Estimated by a model fitted to DFT

- rhombohedral InF3(01-12) with a monoclinic Pd5B2(100) overlayer: ML-predicted r2SCAN+rVV10 (remark: this method failed a lab check: work of separation) work per unit area to separate the interface into two free surfaces 1.12 J m⁻²
- tetragonal ZnF2(101) with a hexagonal HfB2(0001) overlayer: ML-predicted r2SCAN+rVV10 (remark: this method failed a lab check: work of separation) work per unit area to separate the interface into two free surfaces 2.9 J m⁻²
- Fd-3m YPt2(100) on P2/c GdTaO4(001): ML-predicted r2SCAN+rVV10 (remark: this method failed a lab check: work of separation) work per unit area to separate the interface into two free surfaces 1.54 J m⁻²
- cubic Laves phase MgCu2(110) with a tetragonal Ti5Se4(100) overlayer: ML-predicted r2SCAN+rVV10 work per unit area to separate the interface into two free surfaces 1.23 J m⁻²